Estimated by a model fitted to DFT

{"formula": "P4/mmm CoPt(001) on Pnnm RuSb2(101)", "xc": "ML-r²SCAN+rVV10", "remark": "this method failed a lab check: work of separation", "interfacial work of separation [J/m^2]": 2.78}
{"formula": "bcc Nb(110)/orthorhombic CaAg(010)", "xc": "ML-r²SCAN+rVV10", "interfacial work of separation [J/m^2]": 1.84}
{"formula": "orthorhombic Zr3AlN(010)/orthorhombic SrRuO3(100)", "xc": "ML-r²SCAN+rVV10", "interfacial work of separation [J/m^2]": 3.91}
{"formula": "orthorhombic Sb2Se3(100)/rhombohedral LaCuO2(01-12)", "xc": "ML-r²SCAN+rVV10", "interfacial work of separation [J/m^2]": 0.47}
{"formula": "Zr(0001) on Ni2B(101) (CuAl2 structure)", "xc": "ML-r²SCAN+rVV10", "remark": "this method has passed no lab check, and failed one on pairs that react", "interfacial work of separation [J/m^2]": 4.71}
{"formula": "cubic BaTe(100)/trigonal TiS2(0001)", "xc": "ML-r²SCAN+rVV10", "interfacial work of separation [J/m^2]": 0.46}
{"formula": "NiAl(110)/ilmenite-type ZnTiO3(0001)", "xc": "ML-r²SCAN+rVV10", "remark": "this method failed a lab check: a work of adhesion's change between two substrates", "interfacial work of separation [J/m^2]": 1.21}
{"formula": "tetragonal AlGaAs2(100) [zincblende (110)]/monoclinic ZrSe3(101)", "xc": "ML-r²SCAN+rVV10", "interfacial work of separation [J/m^2]": 0.48}
{"formula": "cubic Cs2PtCl6(100)/cubic BeSe(100)", "xc": "ML-r²SCAN+rVV10", "interfacial work of separation [J/m^2]": 0.36}
{"formula": "hexagonal Nb2AlC(10-10)/hexagonal Ti2GaC(10-10)", "xc": "ML-r²SCAN+rVV10", "interfacial work of separation [J/m^2]": 4.81}
{"formula": "cubic MgAu(100)/orthorhombic PtSi(101)", "xc": "ML-r²SCAN+rVV10", "interfacial work of separation [J/m^2]": 2.74}
{"formula": "cubic LaZn(110)/monoclinic SrBi2O4(100)", "xc": "ML-r²SCAN+rVV10", "remark": "this method failed a lab check: work of separation", "interfacial work of separation [J/m^2]": 1.41}
{"formula": "cubic Fe(110)/tetragonal Ca3BN3(110)", "xc": "ML-r²SCAN+rVV10", "remark": "this method failed a lab check: work of separation", "interfacial work of separation [J/m^2]": 1.88}
{"formula": "R-3 CrGeTe3(0001) on Fd-3m ZnAl2S4(111)", "xc": "ML-r²SCAN+rVV10", "interfacial work of separation [J/m^2]": 0.56}
{"formula": "P-42m AgIn5Se8(001) on P4/nmm LaOBr(001)", "xc": "ML-r²SCAN+rVV10", "interfacial work of separation [J/m^2]": 0.36}
{"formula": "cubic RbI(110)/rhombohedral InSe(0001)", "xc": "ML-r²SCAN+rVV10", "interfacial work of separation [J/m^2]": 0.17}